Estimates only: a machine-learned model predicted what each named method would give, and no value below is a calculation or measurement. Some random noise has been added.

[ML-predicted HSE06] The binding energy (cost of moving the two defects far apart, all species neutral) for a complex of a single Pt interstitial and substitutional Si on the Ge site at nearest-neighbour separation in Ge (Fd-3m) is 0.60 eV.
Our ML-predicted HSE06 estimate of the neutral complex binding energy for Cr at a site normally held by Si as a nearest neighbour of Ti occupying one Si site in Si (Fd-3m) is 1.1 eV.
For the neutral-pair binding energy (positive when the pair is more stable than its separate neutral parts) for an extra Ni atom between lattice sites next to O on the Te sublattice in ZnTe, the ML-predicted HSE06 value is 0.8 eV.
System: the first-neighbour pair formed by the Cu interstitial and Co on a host lattice site in silicon; functional: ML-predicted HSE06; complex binding energy (sum of the two neutral formation energies minus that of the neutral pair): 1.9 eV.
The predicted pairing energy (isolated neutral defects minus neutral pair, positive if bound) for Sr at a site normally held by Si as a nearest neighbour of interstitial S in SiGe, ordered as zinc blende (the real alloy is random), using ML-predicted HSE06, is about 1.79 eV.
The ML-predicted r2SCAN+rVV10 result for the relaxed work of adhesion of the Bi(0001)/YVO4(100) (zircon structure) stack with B at 1.38 monolayer coverage between the layers (remark: this method failed a lab check: a work of adhesion's change between two substrates) is about 0.28 J/m².
Our ML-predicted r2SCAN estimate of the relaxed work of separation (cost per unit area of detaching the film, with the impurity on the more favourable face) for the TiN(001)/N-ended Ta2N(-12-11) (ε-Fe2N structure) interface with C at 1/3 monolayer coverage (remark: not checked against measurements) is 1.1 J/m².
For a substitutional N atom at the boundary between SiGe3(001) and a film of amorphous ZrO1.71N0.19 (remark: an idealized interface; a learned potential made the glass), the interfacial dopant segregation energy at the ML-predicted r2SCAN level of theory is -2.3 eV.
Note that the ML-predicted r2SCAN+rVV10 interfacial work of separation for BaO-ended BaTiO3(001) (cubic perovskite structure) coated with Pd(001), with 3.8 Ti atoms per square nanometre at the boundary (remark: this method failed a lab check: a work of adhesion's change between two substrates) is about 1.7 J/m2.
The ML-predicted HSE06 functional places the neutral-pair binding energy (positive when the pair is more stable than its separate neutral parts) for a substitutional Fe atom paired with O substituting for Si at nearest-neighbour distance in Si (Fd-3m) at 1.88 eV.
Here the work of separation after relaxation for a layer of Ag(001) on a substrate of Ti-ended 211 MAX-type Ti2SC(0001) with 9.4 atoms/nm² of Mg sandwiched between them (remark: this method has passed no lab check, and failed one on pairs that react) is given by ML-predicted r2SCAN+rVV10 as 2.39 J/m2.
